# Machine-learning estimates for known or invented materials

crystal & symmetry & case & theory & remark & result \\
\hline
Mo(110) on Si3N4(10−10) (α-silicon nitride structure) & - & - & ML-r2SCAN+rVV10 & this method failed a lab check & work of separation 3.3 J/m² \\
a-Si0.66Sr0.34O1.66 & - & - & an ML model of a learned potential & - & density 3.1 g/cm³ \\
Hf3Mg3Ti2Ni2N10 & Pc & - & ML-DFT (r2SCAN) & - & mean lattice thermal conductivity with one isotope of each element at 300 K by the Boltzmann equation in r2SCAN 7 W/(m K) \\
orthorhombic Fe5 Hf6 Ni1 & No. 71 & (112)-oriented surface & ML-DFT (r2SCAN) & - & surface energy 2.2 J/m² \\